Estimates for ideal, clean interfaces

compound & functional & remark & result \\
\hline
CoSn(10-10) on an AlInN2(010) [wurtzite (10-10)] substrate & ML-estimated r2SCAN+rVV10 & this method failed a lab check: work of separation & work of separation per unit area 2 J m-2 \\
Na(110) on ScN(001) (rock salt structure) & ML-estimated r2SCAN+rVV10 & this method failed its lab check & interface separation energy 0.5 J m-2 \\
Pnma Ni2Si(101) on Fm-3m RbBr(100) & ML-estimated r2SCAN+rVV10 & this method failed a lab check: work of separation & work of separation per unit area 0.5 J m-2 \\
TaNi2(001) on a Ta3AlC2(0001) substrate & ML-estimated r2SCAN+rVV10 & - & work of separation per unit area 5.2 J m-2 \\